Surrogate-model predictions

Os(0001)/Sr$_2$PdO$_3$(001) | surrogate r2SCAN+rVV10 (remark: this method failed a lab check: work of separation) | interfacial work of separation: 0.91 J m⁻²
CuGaS$_2$(110)/SnSe(100) (Pnma) | surrogate r2SCAN+rVV10 | interfacial work of separation: 0.34 J m⁻²
Ac(111)/Mo$_3$Si(110) | surrogate r2SCAN+rVV10 | interfacial work of separation: 3.02 J m⁻²
Cu$_2$CdGeSe$_4$(001)/PtP$_2$(100) | surrogate r2SCAN+rVV10 | interfacial work of separation: 0.86 J m⁻²
Ti$_2$AlC(0001)/Fe$_3$O$_4$(111) | surrogate r2SCAN+rVV10 | interfacial work of separation: 4.32 J m⁻²
Cu(001)/scheelite-structured CaWO$_4$(001) interface | surrogate r2SCAN+rVV10 (remark: this method failed a lab check: a work of adhesion's change between two substrates) | interfacial work of separation: 0.63 J m⁻²
Ni$_2$Si(001)/Er(0001) | surrogate r2SCAN+rVV10 | interfacial work of separation: 3.93 J m⁻²
ZrIr$_3$(100)/LaSn$_3$(100) | surrogate r2SCAN+rVV10 | interfacial work of separation: 3.52 J m⁻²
Sc$_3$InN(110)/MgB$_2$(10$\bar{1}$1) | surrogate r2SCAN+rVV10 | interfacial work of separation: 2.02 J m⁻²
CuAu$_3$(110)/trigonal GeO$_2$(10$\bar{1}$0) | surrogate r2SCAN+rVV10 (remark: this method failed a lab check: work of separation) | interfacial work of separation: 1.96 J m⁻²
NbB(001)/cubic ZnS(110) | surrogate r2SCAN+rVV10 (remark: this method failed a lab check: work of separation) | interfacial work of separation: 1.73 J m⁻²
I41/a BaWO4(001) on C2/c NdB3O6(10-1) | surrogate r2SCAN+rVV10 | interfacial work of separation: 0.85 J m⁻²
hexagonal C(0001)/CaGeN$_2$(110) | surrogate r2SCAN+rVV10 (remark: this method failed a lab check: work of separation) | interfacial work of separation: 0.38 J m⁻²
HfSi(110)/WC(10$\bar{1}$1) | surrogate r2SCAN+rVV10 | interfacial work of separation: 3.6 J m⁻²
Ga(010) on NiSi2(111) (fluorite structure) | surrogate r2SCAN+rVV10 (remark: this method has passed no lab check, and failed one on pairs that react) | interfacial work of separation: 2.02 J m⁻²
BaMg$_2$As$_2$(0001)/LaYO$_3$(110) | surrogate r2SCAN+rVV10 | interfacial work of separation: 1.22 J m⁻²